Estimates, from a fitted model

Columns: ML-estimated band gap [eV]; ML-estimated ΔH_f [eV/at.]; ML-estimated Debye temperature [kelvin]; ML-estimated bulk modulus [GPa]; ML-estimated atomic volume [Å³]
P<sub>0.25</sub>As<sub>0.75</sub> = 0.26 -0.01 244 34 21.5
InBi<sub>1.6</sub>Au<sub>0.4</sub>S<sub>4</sub>Cl = 1.52 -0.56 191 40 23.8
GaSb<sub>0.2</sub>N<sub>0.8</sub> = 1.09 -0.42 459 140 14.25
Cd<sub>0.82</sub>Pb<sub>0.18</sub>I<sub>2</sub> = 2.87 -0.66 117 17 38.0
GeP<sub>2</sub>Se<sub>3</sub>S<sub>3</sub> = 2.23 -0.27 171 14 26.2
Na2Mn0.67Mg0.33Se2 (Ibam) = 2.70 -1.23 231 31 25.1
GaTlO2 = 3.16 -1.57 242 67 15.92
Ba5Sr15Si6Ge4 = 0.84 -0.50 213 30 34.5